Compound, Space group, Method, Result
BeGeP2, P-4m2, ML-r²SCAN, high-frequency dielectric constant 9.7
triclinic AlMnO₅Ta, P1̄, "ML-HSE06, on the structure from r2SCAN+U", high-frequency dielectric constant 3.81
Na3BP4Pd4S16, P-1, ML-HSE06, high-frequency dielectric constant 5.06
triclinic HfO₇Sn₃Te, P1̄, ML-r²SCAN, electronic part of the relative permittivity at the r²SCAN level 5.49